# Output of a DFT surrogate for known or invented materials (not simulated directly)

With ML-DFT-r2SCAN, we obtain for rhombohedral Cs2Pa3NpO12 (No. 166) a m_e* (DOS) of 29 m_0.